Rough figures, taken from calculations and perturbed at random

Within approximate HSE06, C on the Si sublattice in the first coordination shell of a vacant Si site in 3C-SiC (remark: C_Si–v_Si can rearrange into a lower defect; v_Si can rearrange into a lower defect) is found to have a binding energy with pair and constituents neutral of 0.33 eV.
Within approximate HSE06, the Mg-on-Hf substitution and an extra F atom between lattice sites on neighbouring sites in monoclinic HfO2 (remark: Mg_Hf–F_i can rearrange into a lower defect; F_i can rearrange into a lower defect) is found to have a binding energy with the Fermi level at the conduction band's bottom of 0.23 eV.
Within approximate HSE06, the first-neighbour pair formed by the Li interstitial and Ca at a site normally held by Ga in wurtzite GaN (P63mc) is found to have a binding energy (positive if they attract) (between neutral defects) of 3.66 eV.